# Output of a DFT surrogate for materials that may not exist

According to ML-r2SCAN+rVV10 with HSE06 band edges, Os(0001) on HfGeO4(112) (scheelite structure) has an electron barrier height of 2.92 eV.
According to ML-r2SCAN+rVV10 with HSE06 band edges, Os(0001) on Nb2O5(111) (B-type pentoxide structure) has an electron barrier height of 0.76 eV.
At the ML-r2SCAN+rVV10 with HSE06 band edges level, Pd(111) on BeO(10−10) (wurtzite structure) shows an electron barrier height of 5.91 eV.
At the ML-r2SCAN+rVV10 with HSE06 band edges level, the BaO (001)–Cu$_3$Au (111) interface shows an electron barrier height of 1.80 eV.
According to ML-r2SCAN+rVV10 with HSE06 band edges, the Sc$_2$O$_3$ (110)–Mo (110) interface has an electron barrier height of 1.67 eV.
According to ML-r2SCAN+rVV10 with HSE06 band edges, the LiF (110)–Cu (111) interface has an electron barrier height of 6.15 eV.
According to ML-r2SCAN+rVV10 with HSE06 band edges, the Hf-terminated SrHfO$_3$ (101)–Au (111) interface has an electron barrier height of 3.32 eV.
According to ML-r2SCAN+rVV10 with HSE06 band edges, the KMgF$_3$ (110)–Os (0001) interface has an electron barrier height of 3.74 eV.
According to ML-r2SCAN+rVV10 with HSE06 band edges, the YAlO$_3$ (100)–CuAu (101) interface has an electron barrier height of 3.61 eV.
At the ML-r2SCAN+rVV10 with HSE06 band edges level, the GaPO$_4$ (01−12)–Rh (111) interface shows an electron barrier height of 2.70 eV.
According to ML-r2SCAN+rVV10 with HSE06 band edges, Cu(111) on Li3PO4(110) (lithiophosphate structure) has an electron barrier height of 4.76 eV.
According to ML-r2SCAN+rVV10 with HSE06 band edges, the Sr-terminated SrSnO$_3$ (010)–Rh (001) interface has an electron barrier height of 0.63 eV.